Surrogate-model predictions

Compound	Space group	System	Functional	Result
SiC	P63mc	Co migration by the vacancy mechanism, 4H, on Si's site, paired with a vacancy of Si, charge 0	ML-estimated r2SCAN	activation energy for migration 3.99 eV
InP	-	Cr_int with charge +3, zinc-blende	ML-predicted HSE06	rate-limiting migration barrier 1.57 eV
BeO	-	S(O) diffusing via V(O), q = 0, wurtzite	ML-predicted HSE06	activation energy for migration 5.71 eV
ZnTe	F-43m	Mg migration by the vacancy mechanism, zinc-blende, on Zn's site, paired with a vacancy of Zn, charge -2	ML-predicted r2SCAN	rate-limiting migration barrier 1.28 eV
bcc Ta	-	Ga on the Ta site paired with a Ta vacancy	surrogate r2SCAN	migration enthalpy 0.91 eV
C	Fd-3m	-1 state of Mn on the C site paired with a C vacancy, diamond-cubic	ML-predicted HSE06	hopping barrier for long-range diffusion 7.94 eV
bcc Nb	-	F_int	ML-estimated r2SCAN	hopping barrier for long-range diffusion 0.74 eV
Sc2O3	Ia-3	-4 state of Ba_Sc + V_Sc complex, bixbyite	ML-predicted r2SCAN	activation energy for migration 2.8 eV
θ-Al2O3	-	S_int^+2	estimated HSE06	diffusion barrier 0.76 eV
BN	F-43m	mobile interstitial Pt in the 0 charge state, zinc-blende	ML-predicted HSE06	kinetic barrier to long-range diffusion 1.46 eV
GaP	-	substitutional Y on the Ga sublattice diffusing with a Ga vacancy in charge state -3, zinc-blende	ML-estimated r2SCAN	kinetic barrier to long-range diffusion 2.31 eV
Si2N2O	Cmc21	Re on interstitial sites, q = +3, orthorhombic	ML-HSE06	activation energy for migration 1.11 eV
rhombohedral YOF	R-3m, No. 166	vanadium diffusing interstitially, q=+1	ML-HSE06	migration barrier 1.96 eV
zinc-blende CdTe	-	interstitial Hf atoms in charge state +3	surrogate r2SCAN	energy barrier for diffusion (excluding formation) 1.31 eV
HfO2	-	In on the Hf site paired with a Hf vacancy in charge state -5, monoclinic	ML-predicted HSE06	rate-limiting migration barrier 2.32 eV
hafnon, HfSiO4	-	W(i)^+1	surrogate r2SCAN	diffusion barrier 1.33 eV